ML estimates for materials that may not exist:

At the ML-DFT (r2SCAN) level, intermetallic SrAu6In2Cu2 (C2/m, #12) shows an intensity reflection coefficient at 450 nm of 63 %.

According to ML-DFT (r2SCAN), the holmium iridium silicide Ho3Ir2Si3 (Cmcm, #63) has an intensity reflection coefficient at 450 nm of 42 %.

At the ML-r2SCAN+rVV10 level, tin ditelluride (SnTe2) (P-3m1, #164) shows an intensity reflection coefficient at 450 nm of 41 %.

According to ML-DFT (r2SCAN), La5AgSi2 (I4/mcm) has an intensity reflection coefficient at 450 nm of 49 %.

According to ML-r2SCAN+rVV10, the zirconium bismuth phosphide ZrBiP (C2/m, #12) has an intensity reflection coefficient at 450 nm of 50 %.

According to ML-DFT (r2SCAN), intermetallic SrNi2Sn2 (C2/m, #12) has an intensity reflection coefficient at 450 nm of 38 %.

At the ML-r2SCAN+rVV10 level, Y8SnSb3Te4 (R-3m, #166) shows an intensity reflection coefficient at 450 nm of 33 %.

According to ML-DFT (r2SCAN), the lanthanum vanadium silicide LaVSi (P4/nmm, #129) has an intensity reflection coefficient at 450 nm of 49 %.

According to ML-DFT (r2SCAN), Pt3Ni4 (C2/m) has an intensity reflection coefficient at 450 nm of 65 %.

According to ML-DFT (r2SCAN), intermetallic Ca6Ti5AlZn2 (I4/mmm, #139) has an intensity reflection coefficient at 450 nm of 50 %.

At the ML-DFT (r2SCAN) level, intermetallic Mg4Pd2In (P6_3/mmc, #194) shows an intensity reflection coefficient at 450 nm of 69 %.

At the ML-DFT (r2SCAN) level, the calcium magnesium gold nitride Ca2Mg5Au3N2 (I4/mmm, #139) shows an intensity reflection coefficient at 450 nm of 41 %.

According to ML-DFT (r2SCAN), intermetallic Rh5CuAu6 (Immm, #71) has an intensity reflection coefficient at 450 nm of 61 %.

At the ML-DFT (r2SCAN) level, intermetallic ZrCoNiZn (F-43m, #216) shows an intensity reflection coefficient at 450 nm of 48 %.

According to ML-DFT (r2SCAN), Zn8P8Rh9Au3 (C2/m, #12) has an intensity reflection coefficient at 450 nm of 46 %.

At the ML-DFT (r2SCAN) level, the magnesium indium arsenide Mg8In3As2 (Cmmm, #65) shows an intensity reflection coefficient at 450 nm of 56 %.

At the ML-DFT (r2SCAN) level, intermetallic La3Au2Sn4 (C2/m, #12) shows an intensity reflection coefficient at 450 nm of 47 %.

According to ML-DFT (r2SCAN), the scandium titanium zinc oxide Sc2TiZnO (P4/mmm, #123) has an intensity reflection coefficient at 450 nm of 52 %.

According to ML-DFT (r2SCAN), ZrGa4Zn5 (P4/mmm) has an intensity reflection coefficient at 450 nm of 68 %.

At the ML-DFT (r2SCAN) level, intermetallic Y2Co5Zn2Bi (P4/mbm, #127) shows an intensity reflection coefficient at 450 nm of 51 %.

According to ML-DFT (r2SCAN), intermetallic ScPt2Ga4 (Pbam, #55) has an intensity reflection coefficient at 450 nm of 52 %.

According to ML-r2SCAN+rVV10, La6SiP2S3 (C2/m, #12) has an intensity reflection coefficient at 450 nm of 27 %.

At the ML-r2SCAN+rVV10 level, EuSnP (P4/nmm) shows an intensity reflection coefficient at 450 nm of 35 %.

According to ML-DFT (r2SCAN), Hf6O2N (P-3m1, #164) has an intensity reflection coefficient at 450 nm of 44 %.